Surrogate-model predictions

film of Pt(111) (Fm3̄m) on CoPt(100) (P4/mmm) by surrogate r²SCAN+rVV10 → work of separation 4.18 J/m²
film of Cr₃C₂(100) (Pnma) on NdS(100) (Fm3̄m) by surrogate r²SCAN+rVV10 → work of separation 2.38 J/m²
film of HfSi(210) (Pnma) on Fe₂B(001) (I4/mcm) by surrogate r²SCAN+rVV10 → work of separation 4.03 J/m²
film of MoO₂(101) (P4₂/mnm) on SnWO₄(010) (Pnna) by surrogate r²SCAN+rVV10 (remark: this method failed a lab check: work of separation) → work of separation 1.21 J/m²
film of NiTiO₃(0001) (R3̄) on ScAlO₃(110) (Pnma) by surrogate r²SCAN+rVV10 → work of separation 2.26 J/m²
film of DyH₂(110) (Fm3̄m) on B₁₃C₂(011̄2) (R3̄m) by surrogate r²SCAN+rVV10 → work of separation 3.29 J/m²
film of V(110) (Im3̄m) on ZrH₂(101) (I4/mmm) by surrogate r²SCAN+rVV10 → work of separation 3.38 J/m²
AgMg(110) on RuO2(100) (rutile structure) by surrogate r²SCAN+rVV10 (remark: this method has passed no lab check, and failed one on pairs that react) → work of separation 2.55 J/m²
film of NaLuS₂(101̄4) (R3̄m) on Bi₂O₃(101̄) (P2₁/c) by surrogate r²SCAN+rVV10 → work of separation 0.62 J/m²
Fm-3m Pd(100) on I41/amd ScVO4(101) by surrogate r²SCAN+rVV10 (remark: this method failed a lab check: work of separation) → work of separation 1.16 J/m²
film of SrMg(100) (Pm3̄m) on ZrCoBi(110) (F4̄3m) by surrogate r²SCAN+rVV10 (remark: this method failed a lab check: work of separation) → work of separation 1.99 J/m²
film of YPt₃(100) (Pm3̄m) on ZnGa₂Te₄(100) (I4̄) by surrogate r²SCAN+rVV10 (remark: this method failed a lab check: work of separation) → work of separation 2.34 J/m²
film of ThRh₃(110) (Pm3̄m) on SrTiO₃(110) (Pm3̄m) by surrogate r²SCAN+rVV10 (remark: this method failed a lab check: work of separation) → work of separation 2.13 J/m²
film of LaZn₅(0001) (P6/mmm) on Li₃Sb(111) (Fm3̄m) by surrogate r²SCAN+rVV10 (remark: this method failed a lab check: work of separation) → work of separation 1.24 J/m²
film of Ti(101̄1) (P6₃/mmc) on K₂MgH₄(001) (I4/mmm) by surrogate r²SCAN+rVV10 (remark: this method failed a lab check: work of separation) → work of separation 0.89 J/m²
film of Co₂FeAl(110) (Fm3̄m) on Ti₂GaN(0001) (P6₃/mmc) by surrogate r²SCAN+rVV10 → work of separation 5.1 J/m²
film of MoP(101̄0) (P6̄m2) on GaN(100) (F4̄3m) by surrogate r²SCAN+rVV10 (remark: this method failed a lab check: work of separation) → work of separation 3.39 J/m²
film of Co₂FeSi(100) (Fm3̄m) on IrO₂(101) (P4₂/mnm) by surrogate r²SCAN+rVV10 → work of separation 4.55 J/m²
Pm-3m TaIr3(110) on P63/mmc Cd(10-10) by surrogate r²SCAN+rVV10 → work of separation 3.51 J/m²
film of Rh(111) (Fm3̄m) on Ir₃Si(101) (I4/mcm) by surrogate r²SCAN+rVV10 → work of separation 5.05 J/m²
film of HfSi(210) (Pnma) on YSi₂(101̄1) (P6/mmm) by surrogate r²SCAN+rVV10 → work of separation 1.82 J/m²
film of Ti₃Al(0001) (P6₃/mmc) on Bi₂Te₂Se(0001) (R3̄m) by surrogate r²SCAN+rVV10 (remark: this method failed a lab check: work of separation) → work of separation 1.43 J/m²
film of TaB(010) (Cmcm) on Co₂MnSi(111) (Fm3̄m) by surrogate r²SCAN+rVV10 → work of separation 5.45 J/m²
film of Hf₂Ge(112) (I4/mcm) on Al₂O₃(011̄2) (R3̄c) by surrogate r²SCAN+rVV10 (remark: this method failed a lab check: work of separation) → work of separation 1.99 J/m²